# Surrogate-model predictions for possibly hypothetical materials (not first-principles results)

ML-r2SCAN meta-GGA gives cubic Ag1 Eu1 H6 Ir1 in F$\bar{4}$3m, #216 a phonon free energy F$_{ph}$(200 K) of 127.0 meV per atom.

ML-r²SCAN shifted to the HSE06 gap gives tetragonal F11 H1 K3 Ru1 Sc1 in I$\bar{4}$m2, #119 a real part of the refractive index at 589 nm with the electric field perpendicular to c of 1.52.

ML-r2SCAN meta-GGA predicts that cubic Ca2 Ge1 Zn1 in Fm$\bar{3}$m, #225 has a V/N of 23.7 A^3/atom.

ML-r2SCAN meta-GGA predicts that monoclinic As3 Br1 Ge3 Na4 S12 in C2/c, #15 has a hydrostatic pressure coefficient of the energy gap of -42 meV/GPa.